# ML estimates for known or invented materials (not simulated directly)

Formula & Method & Remark & Work of separation [J/m²] \\
\hline
Cd(0001) on Y-ended YB2(0001) (aluminium diboride structure) & ML-r²SCAN+rVV10 & this method failed a lab check & 2.07 \\